Estimated by a model fitted to DFT

{"compound": "wurtzite AlN", "system": "Fe on Al's site next to a vacancy of N", "method": "ML-estimated HSE06", "remark": "shallow levels aren't counted", "position of the +3/+2 level above the VBM [eV]": 0.39}
{"compound": "HfSiO4", "space_group": "I41/amd", "system": "Ga_Si-N_O complex", "method": "estimated HSE06", "remark": "shallow levels aren't counted", "energy of the +3/+1 transition above the valence band top [eV]": 1.55}
{"compound": "monoclinic HfO2", "system": "complex of substitutional Be on the Hf sublattice and a Cu atom at an interstitial site", "method": "ML-HSE06", "remark": "shallow levels aren't counted", "transition level above valence band (0/-1) [eV]": 3.13}
{"compound": "c-BN", "system": "vanadium at an interstitial site paired with a Mg-for-B substitution", "method": "surrogate HSE", "remark": "shallow levels aren't counted", "E(1+/0) - E_VBM [eV]": 3.78}
{"compound": "Hf0.5Zr0.5O2 in hafnia's polar orthorhombic form, with Hf and Zr in alternate (001) planes", "system": "germanium replacing a zirconium atom paired with sodium replacing a hafnium atom", "method": "ML-estimated HSE06", "remark": "shallow levels aren't counted", "transition level above valence band (-3/-5) [eV]": 4.68}
{"compound": "monoclinic ZrO2", "space_group": "P21/c", "system": "Sn at a site normally held by Zr paired with a single Fe atom replacing Zr at nearest-neighbour distance", "method": "ML-estimated HSE06", "remark": "shallow levels aren't counted", "+2/+1 thermodynamic level (from VBM) [eV]": 0.26}
{"compound": "diamond cubic Si", "space_group": "Fd-3m", "system": "B on Si's site next to Ga on Si's site", "method": "estimated HSE06", "remark": "shallow levels aren't counted", "-1/-2 charge-state transition energy above the VBM [eV]": 0.44}
{"compound": "wurtzite GaN", "space_group": "P63mc", "system": "Na atom occupying a Ga site beside In replacing a Ga atom", "method": "surrogate HSE06", "remark": "shallow levels aren't counted", "transition level above valence band (-1/-2) [eV]": 1.14}
{"compound": "α-quartz SiO2", "system": "Cd on Si's site next to interstitial Cu", "method": "surrogate HSE06", "remark": "shallow levels aren't counted", "transition level above valence band (0/-1) [eV]": 2.55}
{"compound": "α-Al2O3", "space_group": "R-3c", "system": "Li_i defect as a nearest neighbour of the Ge_Al substitutional defect", "method": "surrogate HSE06", "remark": "shallow levels aren't counted", "ε(-1/-2) above the valence band maximum [eV]": 7.14}
{"compound": "4H-SiC", "system": "Ti at a Si site paired with a Li atom at an interstitial site", "method": "ML-HSE06", "remark": "shallow levels aren't counted", "E(+1/0) − E_VBM [eV]": 2.36}